Machine-learning estimates, not calculations

monoclinic ZrO2, complex of substitutional F on the O site and the Co interstitial at nearest-neighbour separation by surrogate HSE06 -> fixed-charge binding energy for F_O(0) + Co_i(-1) → F_O–Co_i(-1) 0.42 eV
CuAu-I ordered InGaAs2 (P-4m2), Re substituting for In directly beside substitutional Br on the As site, an ordered alloy by surrogate HSE06 -> neutral complex dissociation energy 0.39 eV
cuprite (Cu2O), Ge on Cu's site next to Ti on Cu's site by ML-HSE06 -> binding energy, neutral complex from neutral partners 0.68 eV
wurtzite GaN, nearest-neighbor pair of interstitial C and Y substituting for Ga by ML-estimated HSE06 -> fixed-charge binding energy for Y_Ga(0) + C_i(+1) → Y_Ga–C_i(+1) 0.31 eV
2H-MoS2 (P63/mmc), Sr at a site normally held by Mo next to substitutional Y on the Mo site by ML-HSE06 -> binding energy of the 0 complex 1.19 eV
h-BN (P63/mmc), complex of Cl substituting for N and S on the N sublattice at nearest-neighbour separation by ML-HSE06 -> binding energy (positive if they attract) (Cl_N(0) + S_N(0) → Cl_N–S_N(0)) 0.75 eV
wurtzite AlN, Y on Al's site next to interstitial O by ML-predicted HSE06 -> energy gain upon Y_Al(0) + O_i(0) → Y_Al–O_i(0) 0.57 eV
orthorhombic Si2N2O, complex of F at a N site and Te on the N site by surrogate HSE06 -> energy lowering upon pairing, F_N(-2) + Te_N(-1) → F_N–Te_N(-3) 0.33 eV
α-quartz SiO2, V_O-K_i pair by estimated HSE06 -> binding energy, neutral complex from neutral partners 1.57 eV
zinc-blende GaSb, complex of substitutional P on the Sb site and Nb on the Ga sublattice at nearest-neighbour separation by ML-HSE06 -> binding energy (positive if they attract) (between neutral defects) 0.15 eV
4H-SiC, B_Si substitutional defect as a nearest neighbour of F on the C sublattice by ML-estimated HSE06 -> E_B (neutral) 4.21 eV
c-In2O3, complex of substitutional beryllium on the indium sublattice and phosphorus replacing an indium atom by ML-estimated HSE06 -> binding energy with pair and constituents neutral 2.56 eV